Properties predicted by machine learning for possibly hypothetical materials (not calculations):

Task: estimate the ML-r2SCAN result for a Li8LaMgTi4Pd8(131) slab [C2/m, #12].
Answer: work function Φ 3.42 eV

Task: estimate the ML-r2SCAN+rVV10 result for Sr2ZrSe2S2 [P-1, #2] (T = 300 K).
Answer: lattice thermal conductivity κl in the absence of isotopic disorder 2.02 W/mK